1. Ba<sub>3</sub>Sb<sub>2</sub>O (Pbam, No. 55), Ba<sub>O</sub>, at the chemical potential limit most favorable to the defect: ML-r2SCAN with HSE06 band edges (remark: further charges may be stable) formation energy (E<sub>F</sub> = E<sub>g</sub>/2) 3.7 eV
2. Zn2Si2N3P (C2), Al on Si's site, in the growth that favours it most: ML-r2SCAN with HSE06 band edges (remark: further charges may be stable) formation energy (E<sub>F</sub> = E<sub>g</sub>/2) 0.6 eV